| formula | space group | functional | result |
|---|---|---|---|
| monoclinic intermetallic HfPtSn3 | C2/c, monoclinic | ML-r2SCAN meta-GGA | interband contribution to ε2 at 1.5 eV 35.1 |
| trigonal aluminum barium sulfide AlBaS3 | P-31m, trigonal | ML-r2SCAN+D4 | volumetric mass density 3.49 g cm⁻³ |